Predictions of a model fitted to DFT

tetragonal BaMn2LaPt [P4/mmm]
functional: ML-r2SCAN meta-GGA
worst-axis resistivity scaling figure of merit ρ0 × λ: 43 ×10⁻¹⁶ Ω m²